Estimates, from a fitted model

# ML-estimated Debye temperature [K]; ML-estimated thermal conductivity [W/(m K)]; ML-estimated highest phonon frequency [cm⁻¹]; ML-estimated volume per atom [Å³/atom]
Hf0.89Ta0.11 = 191, 15.1, 148, 22
Re0.94Mo0.06 = 396, 33.9, 167, 14.7
Sr3Al2Ge3O12 = 569, 4.13, 882, 12.0
tetragonal SrCu2AsSb (I4/mmm) = 225, 13.9, 195, 21
SrV2 = 217, 7.6, 277, 23
LuGa2 = 282, 21.2, 244, 19.7
Tc4P7 = 600, 14.8, 511, 14.2
ZnCr2Mn4 = 435, 9.7, 320, 13.0